Estimates for ideal, clean interfaces

ML-estimated r²SCAN+rVV10 run on Sr4As2O(001) grown on Ba2ZnAs2(010) finished: ideal work of separation (W_sep) = 1.05 J m⁻²
ML-estimated r²SCAN+rVV10 run on Bi2Ru2O7(110) grown on Mo3Ga(110) finished: ideal work of separation (W_sep) = 3.65 J m⁻²
ML-estimated r²SCAN+rVV10 run on Pb(100) grown on Ba2NF(01-12) (remark: this method failed a lab check: work of separation) finished: ideal work of separation (W_sep) = 0.57 J m⁻²
ML-estimated r²SCAN+rVV10 run on P-62m Pt2Ge(11-21) on Fm-3m Au(111) finished: ideal work of separation (W_sep) = 2.34 J m⁻²